Within ML-DFT (r2SCAN), a Ru₂WO₇(0 1 0) slab (space group Cmmm, #65) is found to have a surface energy of 0.84 J/m². a Mg₂SnO₄(1 0 1) slab (space group I4̄2d, #122) was studied in ML-DFT (r2SCAN), where its surface energy equals 1.23 J/m². Within ML-r2SCAN+rVV10, a Bi₂NiS₅(0 0 1) slab (space group P2₁, #4) is found to have a surface energy of 0.33 J/m². Within ML-DFT (r2SCAN), a MoReTc₂(1 1 0) slab (space group P4₂/mmc, #131) is found to have a surface energy of 3.01 J/m². a K₄Ge(P₂S₆)₂(2 0 1̄) slab (space group C2/c, #15) was studied in ML-r2SCAN+rVV10, where its surface energy equals 0.21 J/m². Within ML-DFT (r2SCAN), the (100) surface of Pt2MnGa (space group I4/mmm) is found to have a surface energy of 1.44 J/m². Within ML-DFT (r2SCAN), a HoIn(1 1 1) slab (space group Pm3̄m, #221) is found to have a surface energy of 1.07 J/m². a TlS₂(1 0 1) slab (space group I4̄2d, #122) was studied in ML-DFT (r2SCAN), where its surface energy equals 0.14 J/m². Within ML-DFT (r2SCAN), a Rb₂Nb₂WTeO₁₂(1 1 0) slab (space group C2, #5) is found to have a surface energy of 0.89 J/m². a Bi₃ScSe₆(101̄4) slab (space group R3̄, #148) was studied in ML-r2SCAN+rVV10, where its surface energy equals 0.41 J/m². Within ML-r2SCAN+rVV10, a K₂Sc₄O₇(101̄0) slab (space group P3̄1m, #162) is found to have a surface energy of 1.16 J/m². a NaPb₄LaSe₆(1 0 1) slab (space group I4₁/amd, #141) was studied in ML-r2SCAN+rVV10, where its surface energy equals 0.44 J/m². a Zr₃Ti₇Si₆(112̄0) slab (space group P6̄2m, #189) was studied in ML-r2SCAN+rVV10, where its surface energy equals 2.45 J/m². an Al₆MoO₁₂(213̄1) slab (space group R3̄, #148) was studied in ML-DFT (r2SCAN), where its surface energy equals 1.38 J/m². Within ML-DFT (r2SCAN), the (010) surface of TiVB3 (space group Pmma) is found to have a surface energy of 3.71 J/m². Within ML-DFT (r2SCAN), a Ba₂Ge₂O₇(0 1 0) slab (space group P2₁/c, #14) is found to have a surface energy of 0.56 J/m².